# Properties predicted by machine learning for possibly hypothetical materials (not first-principles results)

| Formula | Functional | Remark | Work of separation [J/m²] |
|---|---|---|---|
| Fm-3m KF(100) grown on P-1 CaGe2O5(10-1) | ML-r2SCAN+rVV10 | this method failed a lab check | 0.68 |
| Pm-3m SrTiO3(100) on Fd-3m Si(110) | ML-r2SCAN+rVV10 | this method failed a lab check | 1.52 |